Output of a DFT surrogate for possibly hypothetical materials

Crystal & Symmetry & Case & Theory & Surface formation energy [J m⁻²] \\
\hline
HfBiSi & Cmcm, orthorhombic & (221) facet & ML-r²SCAN & 0.8 \\